CuAl0.3Ga0.7O2 is characterized by a room-temperature ML-estimated C_33 of 444 GPa.
BiI0.6Br0.4O is characterized by a room-temperature ML-estimated C_33 of 45.8 GPa.